Wherever a method is named below, the value is a machine-learned estimate of what it would give, not a calculation or measurement. Some random noise has been added.

In the ML-predicted HSE06 description of a defect pair in θ-Al2O3 with substitutional Sr on the Al site next to substitutional F on the O site (remark: all defects neutral), the pair binding energy is 6.2 eV.
In the case of one Cu atom in an interstitial position at the interface of Ir on Si(110) (remark: an idealized interface), the segregation energy (best interface site versus semiconductor bulk, negative values favour pile-up) from ML-predicted r2SCAN is -1.1 eV.
We report the ML-predicted HSE06 association energy (energy released on pairing, with all species neutral) for one Sr atom in place of a host La atom adjacent to an extra Li atom between lattice sites in rhombohedral LaAlO3 as 4.9 eV.
The complex binding energy (sum of the two neutral formation energies minus that of the neutral pair) obtained with ML-predicted HSE06 for a defect pair in Si with an extra W atom between lattice sites next to substitutional Ru on the Si site is 1.6 eV.
Our ML-predicted r2SCAN estimate of the segregation energy (final minus initial energy as the dopant leaves the semiconductor interior for the best interface site) for Ru at an interstitial site at the interface between CuAl2 and Si(001) (remark: an idealized interface) is -2.8 eV.
Using ML-predicted r2SCAN, we find that the segregation energy (minimum dopant energy over interface sites minus its energy within the semiconductor) for amorphous Dy0.9Si0.1O1.55 on SiGe(001) with substitutional In on the Si site at the interface (remark: an idealized interface; a learned potential made the glass) is -0.4 eV.
Estimated interface segregation energy (lowest-energy interface site minus semiconductor bulk site) for Sn occupying one Ge site at the interface between NiGa (CsCl type) and Ge(001) (remark: an idealized interface) (ML-predicted r2SCAN): about -0.2 eV.
